Estimates, from a fitted model

For each compound: ML-estimated band gap [electron volts]; ML-estimated θ_D [kelvins]; ML-estimated compression modulus [GPa]; ML-estimated formation enthalpy [eV/at.]
Sr2NdNbO6 = 3.9 418 131 -3.34
IrNaO2 (R-3m) = 1.9 388 136 -1.22
Mg5B3O9Cl = 6.3 646 112 -2.92
MgHgTe2 = 1.2 155 38.0 -0.57
Tl2BiP2O7 (C2/c, No. 15) = 3.3 222 40.4 -1.91
Mo0.99Nb0.01S2 = 1.8 308 54 -1.00
Mn0.6Zn0.4GeN2 = 2.6 533 168 -0.40
Rh1.94Co0.06O3 = 1.6 468 238 -0.92